{"formula": "Lu3RhO6", "sg": "R-3, No. 148", "xc": "ML-hybrid DFT (HSE06)", "predicted band gap [eV]": 3.7}